At the ML-DFT (r2SCAN) level, NdTaO4 (neodymium orthotantalate) (C2/c) shows a mean longitudinal polar phonon of 64.8 meV.

At the ML-r2SCAN with spin–orbit coupling level, B26H34I2N6Ni (P-1) shows a conduction spin splitting coefficient α of 0.0000 eV Å.

At the ML-DFT (r2SCAN) level, BaIn4Sr4 (P42/nmc) shows a mean interband ε2 from 800 to 2500 nm of 32.8.

At the ML-hybrid DFT (HSE06) level, BaHf4O12Zn3 (Im-3) shows a predicted least direct gap of 4.94 eV.